Estimated by a model fitted to DFT

SiC (space group P63mc), +2 state of Cu on interstitial sites, 4H / ML-HSE06 / diffusion barrier 1.69 eV
La2O3 (space group P-3m1), interstitial Br carrying total charge -1, hexagonal / surrogate r2SCAN / kinetic barrier to long-range diffusion 0.92 eV
MgO, -2 state of mobile interstitial Ar, rock-salt / ML-r2SCAN / kinetic barrier to long-range diffusion 1.33 eV
GaN, Ru in interstitial configuration carrying total charge +3, wurtzite / ML-predicted r2SCAN / hopping barrier for long-range diffusion 2.06 eV
wurtzite AlN, interstitial Ru atom in charge state 0 / ML-estimated HSE06 / migration enthalpy 1.67 eV
Si, -1 state of Al interstitial, diamond-cubic / surrogate r2SCAN / migration energy 0.97 eV
InGaAs2 (space group P-4m2), interstitially diffusing Hf [+1], ordered zinc-blende / estimated r2SCAN / long-range migration barrier 1.32 eV
CdTe (space group F-43m), N interstitial [+1], zinc-blende / ML-r2SCAN / diffusion barrier 0.79 eV
Y3Al5O12 (space group Ia-3d), S on O moving with a neighbouring V_O with charge 0, garnet / ML-estimated HSE06 / long-range migration barrier 3.93 eV
monoclinic HfO2, As interstitial, q = +5 / surrogate r2SCAN / migration barrier 2.86 eV
ZrO2 (space group P42/nmc), Ga_i carrying total charge +3, tetragonal / ML-predicted r2SCAN / rate-limiting migration barrier 1.98 eV
Y2O3, interstitial B, q = +1, bixbyite / surrogate r2SCAN / long-range migration barrier 1.44 eV
Ta (space group Im-3m), Ga hopping via vacancies, bcc, on Ta's site, paired with a vacancy of Ta / ML-predicted r2SCAN / migration barrier 0.92 eV
zinc-blende AlAs, Ga in interstitial configuration in charge state 0 / ML-predicted HSE06 / activation energy for migration 1.34 eV
bixbyite Sc2O3, Mo interstitial in the +4 charge state / ML-estimated r2SCAN / migration energy 2.18 eV
LaAlO3 (space group R-3c), Cr atom at an interstitial site carrying total charge +3, rhombohedral / ML-predicted r2SCAN / hopping barrier for long-range diffusion 1.91 eV